ML estimates (not simulated directly)

an ML model of a dielectric-dependent hybrid + spin-orbit coupling run on PbTiO₃/CaZrO₃ interface (substrate: BaTiO₃(001)) (remark: this method failed a lab check) finished: conduction band offset Ec(second layer) − Ec(first layer) = 2.27 eV